Surrogate-model predictions

film of ScRh3(111) on Rb2Se(111); ML-estimated r2SCAN+rVV10 (remark: this method failed a lab check: work of separation); W_sep 0.9 J m-2
film of tetragonal MoO2(100) on PdCu3(110); ML-estimated r2SCAN+rVV10; W_sep 1.4 J m-2
film of Li(110) on Hf2Ge(112); ML-estimated r2SCAN+rVV10; W_sep 1.9 J m-2
film of MgB2(10-11) on Ag2F(01-11); ML-estimated r2SCAN+rVV10; W_sep 2.2 J m-2
film of Pt(100) on RbYS2(10-14); ML-estimated r2SCAN+rVV10 (remark: this method failed a lab check: work of separation); W_sep 1.5 J m-2
Fm-3m LuS(100) on P4mm BaTiO3(100); ML-estimated r2SCAN+rVV10 (remark: this method failed a lab check: work of separation); W_sep 1.8 J m-2
film of NdHg(110) on Co2AlSi2(0001); ML-estimated r2SCAN+rVV10; W_sep 2.5 J m-2
film of PrMg(100) on FeRh(100); ML-estimated r2SCAN+rVV10; W_sep 3.1 J m-2
Fm-3m SrS(100) on R-3m KNdTe2(10-11); ML-estimated r2SCAN+rVV10; W_sep 0.3 J m-2
Ba(110)/Pd2Si(11−21) (Fe2P type); ML-estimated r2SCAN+rVV10 (remark: this method has passed no lab check, and failed one on pairs that react); W_sep 2.1 J m-2
P4/mmm MnPt(110) on P63/mmc Mo2GaC(0001); ML-estimated r2SCAN+rVV10; W_sep 4.6 J m-2
film of Zr5Te4(100) on HfTe2(0001); ML-estimated r2SCAN+rVV10; W_sep 0.3 J m-2
film of Ni(100) on K2PtS2(001); ML-estimated r2SCAN+rVV10 (remark: this method failed a lab check: work of separation); W_sep 0.5 J m-2
film of Cu3Sn(100) on CuGaS2(101); ML-estimated r2SCAN+rVV10 (remark: this method failed a lab check: work of separation); W_sep 0.9 J m-2
film of NdCd(100) on α-W(100); ML-estimated r2SCAN+rVV10; W_sep 3.4 J m-2
film of Pd2Si(10-10) on SbI3(10-11); ML-estimated r2SCAN+rVV10 (remark: this method failed a lab check: work of separation); W_sep 1.1 J m-2
film of BaSe(100) on Mg2NF(001); ML-estimated r2SCAN+rVV10; W_sep 0.6 J m-2
R-3c NdAlO3(10-14) on Pbcn Rh2O3(010); ML-estimated r2SCAN+rVV10; W_sep 2.6 J m-2
film of TbMg(110) on HfSiO4(101); ML-estimated r2SCAN+rVV10 (remark: this method failed a lab check: work of separation); W_sep 1.9 J m-2
film of Nb5Si3(110) on NbRuSb(110); ML-estimated r2SCAN+rVV10 (remark: this method failed a lab check: work of separation); W_sep 3.3 J m-2
film of Ni2Ge(100) on ZrGe(110); ML-estimated r2SCAN+rVV10; W_sep 2.5 J m-2
film of Ni3N(0001) on Tm(0001); ML-estimated r2SCAN+rVV10; W_sep 4.7 J m-2
film of KCuO2(010) on HfO2(010) (Pbca); ML-estimated r2SCAN+rVV10; W_sep 0.3 J m-2
film of HfGe2(021) on Sn(110); ML-estimated r2SCAN+rVV10; W_sep 1.3 J m-2